Estimates for ideal, clean interfaces

Task: estimate the ML-predicted r²SCAN+rVV10 result for the TiO(20-1)/Fe(110) interface.
Answer: work of separation W_sep 3.56 J m-2

Q: What does ML-predicted r²SCAN+rVV10 give for a Zr(0001) coating on TaN-ended Ta2N(10−11) (remark: this method has passed no lab check, and failed one on pairs that react)?
A: The work of separation W_sep is 3.79 J m-2.

Q: What does ML-predicted r²SCAN+rVV10 give for the Co2MnSi(110)/CdF2(110) interface (remark: this method failed a lab check: work of separation)?
A: The work of separation W_sep is 1.34 J m-2.

Q: What does ML-predicted r²SCAN+rVV10 give for the ThRh3(111)/LuIr2(111) interface?
A: The work of separation W_sep is 3.9 J m-2.

Task: estimate the ML-predicted r²SCAN+rVV10 result for the As(0001)/Cu2SiSe3(010) interface (remark: this method failed a lab check: work of separation).
Answer: work of separation W_sep 0.27 J m-2

Q: What does ML-predicted r²SCAN+rVV10 give for a CoAl(110) coating on MgB-ended MgB2(10−14) (remark: this method has passed no lab check, and failed one on pairs that react)?
A: The work of separation W_sep is 2.6 J m-2.

Task: estimate the ML-predicted r²SCAN+rVV10 result for Pm-3m VTc(110) on Fd-3m Si(100) (remark: this method failed a lab check: work of separation).
Answer: work of separation W_sep 3.33 J m-2

Q: What does ML-predicted r²SCAN+rVV10 give for I41/amd BaCu2O2(101) on P63/mmc BN(0001)?
A: The work of separation W_sep is 0.33 J m-2.

Q: What does ML-predicted r²SCAN+rVV10 give for an Au(001) coating on quartz-structured GeO2(0001) (remark: this method failed a lab check: a work of adhesion's change between two substrates)?
A: The work of separation W_sep is 0.43 J m-2.

Q: What does ML-predicted r²SCAN+rVV10 give for the NdSb(100)/Hf3Si2(100) interface?
A: The work of separation W_sep is 1.89 J m-2.

Task: estimate the ML-predicted r²SCAN+rVV10 result for P63/mmc AuSn(10-11) on Pm-3m ScPt(111).
Answer: work of separation W_sep 2.44 J m-2

Task: estimate the ML-predicted r²SCAN+rVV10 result for a Tl(0001) coating on LiYF4(101) (remark: this method failed a lab check: a work of adhesion's change between two substrates).
Answer: work of separation W_sep 0.32 J m-2